Estimates for ideal, clean interfaces

cubic zinc sulfide (110) covered by thallium indium disulfide (10-12) was studied in ML-predicted r2SCAN+rVV10, where its work of separation equals 0.6 J/m². Within ML-predicted r2SCAN+rVV10, R32 Ni3S2(10-11) on I-42d AgGaS2(101) (remark: this method failed a lab check: work of separation) is found to have a work of separation of 0.7 J/m². nickel subsulfide (10-11) covered by Zr2Ni(211) was studied in ML-predicted r2SCAN+rVV10, where its work of separation equals 3.6 J/m². P63/mmc Zn(0001) on Pbam Ru5Si3(110) was studied in ML-predicted r2SCAN+rVV10, where its work of separation equals 3.1 J/m². palladium monosilicide (101) covered by lanthanum bismuthide (100) was studied in ML-predicted r2SCAN+rVV10, where its work of separation equals 1.5 J/m². Ba4As2O(001) covered by Y2BiO2(101) was studied in ML-predicted r2SCAN+rVV10 (remark: this method failed a lab check: work of separation), where its work of separation equals 1.1 J/m². the antimony(0001)–zirconium monosilicide (210) interface was studied in ML-predicted r2SCAN+rVV10 (remark: this method has passed no lab check, and failed one on pairs that react), where its work of separation equals 1.1 J/m². Within ML-predicted r2SCAN+rVV10, rubidium chloride (110) covered by iron platinum (100) (remark: this method failed a lab check: work of separation) is found to have a work of separation of 0.7 J/m². Within ML-predicted r2SCAN+rVV10, hexagonal zinc sulfide (10-10) covered by tetragonal zirconia(101) is found to have a work of separation of 0.9 J/m². magnesium(10-11) covered by Sb2Te(0001) was studied in ML-predicted r2SCAN+rVV10, where its work of separation equals 0.9 J/m². gallium selenide (0001) [P63/mmc] covered by niobium monoboride (010) was studied in ML-predicted r2SCAN+rVV10 (remark: this method failed a lab check: work of separation), where its work of separation equals 1.6 J/m². LaPt2(111) covered by Ta2GaC(0001) was studied in ML-predicted r2SCAN+rVV10, where its work of separation equals 3.7 J/m². P63/mmc Pt2B(0001) on Im-3m Ta(100) was studied in ML-predicted r2SCAN+rVV10, where its work of separation equals 4.8 J/m². tetragonal barium titanate (110) covered by copper tantalum sulfide (110) was studied in ML-predicted r2SCAN+rVV10, where its work of separation equals 1 J/m². mercuric fluoride (111) covered by Ti4O5(101) was studied in ML-predicted r2SCAN+rVV10 (remark: this method failed a lab check: work of separation), where its work of separation equals 4.8 J/m². Within ML-predicted r2SCAN+rVV10, niobium tetratelluride (111) covered by tantalum diboride (10-11) is found to have a work of separation of 1.3 J/m². Within ML-predicted r2SCAN+rVV10, Fm-3m TiN(100) on Im-3 IrAs3(100) (remark: this method failed a lab check: work of separation) is found to have a work of separation of 1.1 J/m². nickel antimonide (10-10) covered by chromium tetraboride (101) was studied in ML-predicted r2SCAN+rVV10, where its work of separation equals 1.6 J/m². Im-3m K(111) on Fd-3m LaRh2(100) was studied in ML-predicted r2SCAN+rVV10, where its work of separation equals 1 J/m². sodium yttrium sulfide (0001) covered by titanium aluminide (001) was studied in ML-predicted r2SCAN+rVV10 (remark: this method failed a lab check: work of separation), where its work of separation equals 0.3 J/m². scandium borate (10-14) covered by rhombohedral alumina(01-12) was studied in ML-predicted r2SCAN+rVV10, where its work of separation equals 1.7 J/m². molybdenum diselenide (0001) covered by krypton difluoride (112) was studied in ML-predicted r2SCAN+rVV10, where its work of separation equals 0.3 J/m². P42/mnm TaO2(110) on Pmc21 InGaN2(010) [wurtzite (10-10)] was studied in ML-predicted r2SCAN+rVV10 (remark: this method failed a lab check: work of separation), where its work of separation equals 2.1 J/m². Within ML-predicted r2SCAN+rVV10, Nb2B3(111) covered by cubic lanthanum(111) is found to have a work of separation of 3.1 J/m².